Values estimated by a neural network for possibly hypothetical materials (not calculations).

| formula | symmetry | functional | frequency of the highest phonon mode [1/cm] |
|---|---|---|---|
| O13PSb3Sr3 | P63/mmc | ML-r²SCAN | 984 |